Machine-learning estimates, not calculations

## α-Al2O3, interstitial C in the 0 charge state
surrogate r2SCAN results
migration barrier: 2.94 eV